ML-HSE06 with spin–orbit coupling gives the InxAl1−xP (x = 0.8125)/InxGa1−xAs (x = 0.1875) heterojunction, pseudomorphic on AlAs0.875Sb0.125(001) (remark: this method failed a lab check) an electron barrier from In0.8125Al0.1875P into In0.1875Ga0.8125As of -0.4 eV.
ML-HSE06 with spin–orbit coupling predicts that the Hg0.0625Zn0.75Cd0.1875S0.75Te0.25/In0.4375Al0.3125Ga0.25P heterojunction, pseudomorphic on Si(110) (remark: this method failed a lab check) has an electron barrier from Hg0.0625Zn0.75Cd0.1875S0.75Te0.25 into In0.4375Al0.3125Ga0.25P of 0.1 eV.
ML-HSE06 with spin–orbit coupling predicts that the AlAs1−xPx (x = 0.3125)/AlxGa1−xAs (x = 0.1875) heterojunction, pseudomorphic on GaAs(001) (remark: this method failed a lab check) has an electron barrier from AlAs0.6875P0.3125 into Al0.1875Ga0.8125As of 0.2 eV.
ML-HSE06 with spin–orbit coupling predicts that In0.125Ga0.875As/Si0.75Ge0.25 on GaAs(110) (remark: this method failed a lab check) has an electron barrier from In0.125Ga0.875As into Si0.75Ge0.25 of -0.2 eV.